A fitted model's guesses for real and hypothetical materials (not calculations).

Compound & Symmetry & System & Method & Remark & Result \\
\hline
AlF$_{3}$ (01$\bar{1}$2)/CuZn (110) interface & - & - & ML-r²SCAN+rVV10 & this method failed a lab check & ideal work of separation 0.35 J/m2 \\
MnGe2S4 & C2/m & - & ML-r²SCAN+U+rVV10 & - & elastic shear modulus 18.5 GPa \\
(0001) CaTi$_{4}$N$_{2}$ surface & R$\bar{3}$m & - & ML-r2SCAN meta-GGA & - & Cl adsorption energy (r2SCAN) -3.17 eV \\
amorphous Ti60Nb18Si16W6 oxide & - & - & ML-r²SCAN with HSE06's shift & a learned potential made the glass; this method failed a lab check & estimated Tauc band gap 4.12 eV \\
BaPbS$_{2}$ & Amm2 & barium on the sulfur site (Ba$_{\mathrm{S}}$) & ML-r²SCAN with HSE06 band edges & further charges may be stable & ε(0/-) − E$_{v}$ 1.75 eV \\
SrLa$_{2}$MnS$_{5}$ & I4/mcm & - & ML-r2SCAN meta-GGA & - & electron effective mass m* 0.66 m_e \\
(100) Pa$_{7}$Zn$_{4}$FeSi$_{8}$ surface & F222 & - & an ML model of the study of adsorption in HSE06 (starting from r²SCAN's structures) & - & hybrid-DFT (HSE06) adsorption energy for *Cl -2.12 eV \\
Li$_{2}$Pd(OH)$_{6}$ & P$\bar{3}$ & - & ML-r²SCAN+rVV10 & - & effective hole mass 3.5 m_e \\